ML-r2SCAN+rVV10 predicts that TaB(001) covered by Ti₂AlN(0001), lattice match 3 (remark: this method failed a lab check) has a work of interfacial separation of 4.89 J m⁻².
ML-r2SCAN+rVV10 predicts that Ge(100) covered by MgAs₄(101) (remark: this method failed a lab check) has a work of interfacial separation of 1.08 J m⁻².
ML-r2SCAN+rVV10 gives I4/mmm In(101) on Fd-3m MgCu2(110) (remark: this method failed a lab check) a work of interfacial separation of 2.10 J m⁻².
ML-r2SCAN+rVV10 predicts that Nb₂C(011) covered by ZrSi₂(021) (remark: this method failed a lab check) has a work of interfacial separation of 3.32 J m⁻².
ML-r2SCAN+rVV10 gives KO(111) covered by Ti₅Al₂C₃(0001) (remark: this method failed a lab check) a work of interfacial separation of 1.03 J m⁻².
ML-r2SCAN+rVV10 gives Sr₂TiO₄(001) covered by Pd₁₆S₇(110) (remark: this method failed a lab check) a work of interfacial separation of 1.24 J m⁻².
ML-r2SCAN+rVV10 gives GaP(100) covered by Bi₁₂GeO₂₀(110) (remark: this method failed a lab check) a work of interfacial separation of 1.11 J m⁻².
ML-r2SCAN+rVV10 predicts that hexagonal BN(0001) covered by Cd(0001) (remark: this method failed a lab check) has a work of interfacial separation of 0.37 J m⁻².
ML-r2SCAN+rVV10 predicts that BaO₂(001) covered by TbTe(100) (remark: this method failed a lab check) has a work of interfacial separation of 3.32 J m⁻².
ML-r2SCAN+rVV10 gives P63/mmc AgCoO2(0001) on P63/mmc Pt2B(0001) (remark: this method failed a lab check) a work of interfacial separation of 2.46 J m⁻².
ML-r2SCAN+rVV10 predicts that LaPd₃(100) covered by Ta(100), lattice match 3 (remark: this method failed a lab check) has a work of interfacial separation of 4.57 J m⁻².
ML-r2SCAN+rVV10 gives Ir(111) covered by ThGe(100), lattice match 2 (remark: this method failed a lab check) a work of interfacial separation of 3.75 J m⁻².
ML-r2SCAN+rVV10 predicts that rhombohedral Al₂O₃(0001) covered by BaZnF₄(110) (remark: this method failed a lab check) has a work of interfacial separation of 1.78 J m⁻².
ML-r2SCAN+rVV10 predicts that P63/mmc TaS2(0001) on Pnma YF3(010) (remark: this method failed a lab check) has a work of interfacial separation of 0.26 J m⁻².
ML-r2SCAN+rVV10 predicts that BAs(111)B covered by Ni₃Sn₄(201̄) (remark: this method failed a lab check) has a work of interfacial separation of 1.87 J m⁻².
ML-r2SCAN+rVV10 predicts that trigonal SiO₂(011̄1) covered by IrO₂(110) (remark: this method failed a lab check) has a work of interfacial separation of 1.78 J m⁻².
ML-r2SCAN+rVV10 gives CrB(010) covered by CdCN₂(011̄2) (remark: this method failed a lab check) a work of interfacial separation of 2.25 J m⁻².
ML-r2SCAN+rVV10 gives Ba₃V₂O₈(011̄2) covered by ε-GaSe(0001) (remark: this method failed a lab check) a work of interfacial separation of 0.28 J m⁻².
ML-r2SCAN+rVV10 predicts that CaF₂(111) covered by RbAu(110) (remark: this method failed a lab check) has a work of interfacial separation of 0.36 J m⁻².
ML-r2SCAN+rVV10 predicts that VP(101̄0) covered by YNi₂(100) (remark: this method failed a lab check) has a work of interfacial separation of 3.22 J m⁻².
ML-r2SCAN+rVV10 predicts that MgS(100) covered by PdCoO₂(011̄2) (remark: this method failed a lab check) has a work of interfacial separation of 0.90 J m⁻².
ML-r2SCAN+rVV10 gives Ag₃Al(100) (Pmmn) covered by Sm(0001) (remark: this method failed a lab check) a work of interfacial separation of 2.57 J m⁻².
ML-r2SCAN+rVV10 gives Pm-3m KZnF3(100) on C2/m As2Te3(001) (remark: this method failed a lab check) a work of interfacial separation of 0.39 J m⁻².
ML-r2SCAN+rVV10 gives Immm V3B4(001) on Cmce Ba5Sb4(100) (remark: this method failed a lab check) a work of interfacial separation of 1.96 J m⁻².
ML-r2SCAN+rVV10 predicts that bcc W(111) covered by ε-GaSe(0001) (remark: this method failed a lab check) has a work of interfacial separation of 1.39 J m⁻².
ML-r2SCAN+rVV10 predicts that Sr₃Sn₂O₇(001) covered by Rh(110), lattice match 2 (remark: this method failed a lab check) has a work of interfacial separation of 1.89 J m⁻².
ML-r2SCAN+rVV10 gives C2/m HgCdO2(100) on F-43m InAs(110) (remark: this method failed a lab check) a work of interfacial separation of 0.78 J m⁻².
ML-r2SCAN+rVV10 predicts that ScN(100) covered by Na₃AgO₂(112) (remark: this method failed a lab check) has a work of interfacial separation of 1.16 J m⁻².
ML-r2SCAN+rVV10 predicts that Sc₂C(0001) covered by rhombohedral Al₂O₃(0001) (remark: this method failed a lab check) has a work of interfacial separation of 2.21 J m⁻².
ML-r2SCAN+rVV10 gives Lu₂O₃(110) covered by hexagonal C(0001) (remark: this method failed a lab check) a work of interfacial separation of 0.44 J m⁻².
ML-r2SCAN+rVV10 gives InP(110) covered by SiS₂(010) (remark: this method failed a lab check) a work of interfacial separation of 0.19 J m⁻².
ML-r2SCAN+rVV10 gives K₂S₃(010) covered by Sb(0001) (remark: this method failed a lab check) a work of interfacial separation of 0.33 J m⁻².